| compound | functional | remark | electron barrier [eV] |
|---|---|---|---|
| ZrAg in contact with Ge(110) | ML-r2SCAN with HSE06 band edges | this method failed a lab check | 0.55 |
| NbSi₂ in contact with β-Ga₂O₃(2̄01) | ML-r2SCAN with HSE06 band edges | this method failed a lab check | 0.03 |
| TiRh3 on Si(110), with segregated N | ML-r2SCAN with HSE06 band edges | this method failed a lab check | 0.65 |
| BeAu in contact with 4H-SiC(0001̄) | ML-r2SCAN with HSE06 band edges | this method failed a lab check | 1.91 |